# Output of a DFT surrogate for materials that may not exist (not simulated directly)

Crystal	Symmetry	Functional	Remark	Result
GaYPo$_{2}$ (0001)	R$\bar{3}$m	ML-r2SCAN+rVV10	-	surface energy 0.3 J m⁻²
NaI (100) [Fm$\bar{3}$m]/SrAgP (10$\bar{1}$0) [P6$_{3}$/mmc] junction	-	ML-r2SCAN+rVV10 with HSE06 band edges	-	barrier height for holes going from NaI to SrAgP -3.2 eV
Cd$_{0.5625}$Zn$_{0.4375}$S/Mg$_{0.125}$Zn$_{0.875}$Se heterojunction, coherently strained to (001)-oriented ZnSe	-	ML-HSE06 with spin–orbit coupling	this method failed a lab check	barrier height for electrons going from Zn$_{0.4375}$Cd$_{0.5625}$S to Zn$_{0.875}$Mg$_{0.125}$Se 0.5 eV
B$_{0.69}$Al$_{0.31}$O$_{0.88}$N$_{0.41}$ glass	-	ML-r2SCAN+rVV10	a learned potential made the glass	ρ 2.3 g cm⁻³